Surrogate-model predictions

* orthorhombic CaAg (010) on a hexagonal nickel arsenide (10-11) substrate: surrogate r2SCAN+rVV10 ideal work of separation (W_sep) 2.1 J/m2
* cubic hafnium carbide (100) on a tetragonal Mo3B2 (110) substrate: surrogate r2SCAN+rVV10 ideal work of separation (W_sep) 4.3 J/m2